KLi7(O2)4 [P-3m1], temperature: 300 K by ML-DFT-r2SCAN -> kL (no isotope scattering) 5 W/m-K
KRh5S8 [Cm], temperature: 300 K by ML-DFT-r2SCAN -> kL (no isotope scattering) 2.8 W/m-K
Mg3SnSe4 [Pmn2_1], temperature: 300 K by ML-r2SCAN+rVV10 -> kL (no isotope scattering) 4 W/m-K
KAg3HfS4 [P-43m], temperature: 300 by ML-DFT-r2SCAN -> mean κ_lat at 300 K with no phonon–isotope scattering (r2SCAN phonon BTE) 0.6 W/m-K
Li2CoSnO4 [C2], at 300 K by ML-r2SCAN+U -> kL (no isotope scattering) 5 W/m-K
Sn9Si [I-4], temperature: 300 by ML-DFT-r2SCAN -> mean κ_lat at 300 K with no phonon–isotope scattering (r2SCAN phonon BTE) 17 W/m-K
Rb3Mn2AgO4 [C2/c], temperature: 300 by ML-DFT-r2SCAN -> mean κ_lat at 300 K with no phonon–isotope scattering (r2SCAN phonon BTE) 0.9 W/m-K
SrCaPb [Pnma], at 300 K by ML-DFT-r2SCAN -> kL (no isotope scattering) 1.6 W/m-K
Y2SiCl2 [P-3m1], temperature: 300 K by ML-r2SCAN+rVV10 -> kL (no isotope scattering) 7 W/m-K
CaVSbO6 [P-31c], at 300 K by ML-DFT-r2SCAN -> kL (no isotope scattering) 5 W/m-K
AgGa(SO4)2 [I-42d], at 300 K by ML-DFT-r2SCAN -> kL (no isotope scattering) 1.2 W/m-K
tetratitanium heptaoxide [P1], temperature: 300 K by ML-r2SCAN+U -> kL (no isotope scattering) 6 W/m-K
CdZnF6 [R-3], at 300 K by ML-r2SCAN+U -> kL (no isotope scattering) 2.7 W/m-K
Na3AmBr6 [R3], temperature: 300 K by ML-r2SCAN+rVV10 -> kL (no isotope scattering) 0.6 W/m-K
Ca10(O2)(AsO4)6 [F222], temperature: 300 K by ML-DFT-r2SCAN -> kL (no isotope scattering) 1.7 W/m-K
MnGaF6 [P-31m], temperature: 300 K by ML-DFT-r2SCAN -> kL (no isotope scattering) 7 W/m-K
AlInGaP3 [C2/c] by ML-r2SCAN+rVV10 -> mean κ_lat at 300 K with no phonon–isotope scattering (r2SCAN phonon BTE) 26 W/m-K
Rb2CdGeTe4 [I-42m], temperature: 300 by ML-DFT-r2SCAN -> mean κ_lat at 300 K with no phonon–isotope scattering (r2SCAN phonon BTE) 0.9 W/m-K
Sc4As2S3 [P-3m1], temperature: 300 K by ML-r2SCAN+rVV10 -> kL (no isotope scattering) 8 W/m-K
YAgTe2 [Cm] by ML-r2SCAN+rVV10 -> mean κ_lat at 300 K with no phonon–isotope scattering (r2SCAN phonon BTE) 1.0 W/m-K
Ag2TiSe3 [P2/m] by ML-r2SCAN+rVV10 -> mean κ_lat at 300 K with no phonon–isotope scattering (r2SCAN phonon BTE) 0.6 W/m-K
Lu5GaSO12 [C2], temperature: 300 by ML-DFT-r2SCAN -> mean κ_lat at 300 K with no phonon–isotope scattering (r2SCAN phonon BTE) 6 W/m-K
In4ZrTe4 [I-42m] by ML-DFT-r2SCAN -> mean κ_lat at 300 K with no phonon–isotope scattering (r2SCAN phonon BTE) 0.4 W/m-K
CsCdP [P4/nmm] by ML-DFT-r2SCAN -> mean κ_lat at 300 K with no phonon–isotope scattering (r2SCAN phonon BTE) 1.7 W/m-K